According to ML-r2SCAN, monoclinic CaHf<sub>4</sub>Rh<sub>5</sub> (C2) has a transverse elastic wave velocity v<sub>t</sub> of 2.0 km s⁻¹.
At the ML-r2SCAN level, orthorhombic Mg<sub>2</sub>Ag<sub>8</sub>Al (Immm) shows a Debye temp. of 232 K.